Surrogate-model predictions (not first-principles results)

(061)-oriented Nb$_{4}$TlCa surface (Cmcm); ML-r2SCAN+rVV10; work function: 3.56 eV